Values estimated by a neural network for real and hypothetical materials (not simulated directly):

Q: What does ML-r²SCAN+rVV10 give for 1L ZrS₃ supported on ZrSiTe?
A: The unrelaxed work of separation is 0.28 J/m².